Surrogate-model predictions

At the surrogate r2SCAN+rVV10 level, an inverse perovskite Ti3InN(110)/trigonal BaMg2Sb2(0001) stack (remark: this method failed a lab check: work of separation) shows a work of separation of 2.17 J/m².

At the surrogate r2SCAN+rVV10 level, an orthorhombic FeAl3Si2(001)/body-centered cubic V(100) stack shows a work of separation of 4.45 J/m².